Estimates from a network trained on simulations for real and hypothetical materials

We ran ML-r²SCAN on Ti4NiC2 (Cmcm) and found that its predicted band gap is 0.00 eV.
We ran ML-r2SCAN+rVV10 on Ba1 P3 Rh5 Zn1 (Fm-3m, no. 225) and found that its energy of formation is -0.78 eV per atom.
When amorphous Te57As26Se17 is calculated with an ML model of a learned potential, the density is 5.28 g/cm³.
When N4 Sc2 W1 (Fd-3m, no. 227) (temperature: 300) is calculated with ML-r²SCAN, the mean lattice thermal conductivity with one isotope of each element at 300 K by the Boltzmann equation in r2SCAN is 20.0 W/(m K).
When Ca2 Ga3 Ge2 Hf1 O14 Y1 (C2, no. 5) is calculated with ML-HSE, the electronic permittivity is 3.35.
When Mo3Fe on amorphous ZrO2 is calculated with ML-r²SCAN (remark: a learned potential made the glass), the unrelaxed work of separation is 2.96 J/m².
When Cs2 O8 P2 Sb1 (P-1, no. 2) is calculated with ML-r2SCAN+U, the hole mass is 11.7 m_e.
When Al20 Cu4 Se31 Te1 (R3m, no. 160) is calculated with ML-DD-r2SCANH with spin-orbit coupling, the predicted band gap is 2.01 eV.